Estimated by a model fitted to DFT

YIr2(100) on a cubic CuI(100) substrate; estimated r2SCAN+rVV10 (remark: this method failed a lab check: work of separation); work of separation 1.39 J/m²
IrGe(011) on a cubic La(110) substrate; estimated r2SCAN+rVV10; work of separation 3.46 J/m²